Ge2 Na2 O7 Ti1 in P-1, #2, at 300 kelvin by ML-r²SCAN -> Λ_median of heat-carrying phonons 6.2 nm
Rb3H2Cl in P-3m1 by ML-r2SCAN+rVV10 -> density of states effective mass of holes 8.1 m0
La3 Mo4 O12 in P1, #1 by ML-r2SCAN+U -> bulk modulus of elasticity 152 GPa
Ge3 Sb2 Se3 in R3m, #160 by ML-r2SCAN+rVV10 -> DOS at the Fermi level 0.064 per eV per atom